Wherever a method is named below, the value is a machine-learned estimate of what it would give, not a calculation or measurement. Some random noise has been added.

As for a monovacancy with two Be and two Zn substituted in its first shell in silicon, the vacancy-dopant cluster binding energy (amount by which the neutral cluster lies below all its isolated neutral parts) with ML-predicted HSE06 comes out at about 6.1 eV.
Q: What is the ML-predicted HSE06 defect-pair binding energy for S substituting for Si in the first coordination shell of a single C interstitial in silicon (remark: all defects neutral)? A: 2.0 eV.
In the ML-predicted HSE06 description of a vacant site bordered by two Sb and one P in substitutional positions in silicon (remark: all defects neutral), the overall binding energy is 5.1 eV.
Within the ML-predicted HSE06 approximation, the pair binding energy (energy of the isolated neutral defects minus that of the neutral pair) for the Ag interstitial and the Cu_i defect on neighbouring sites in germanium takes the value about 0.5 eV.
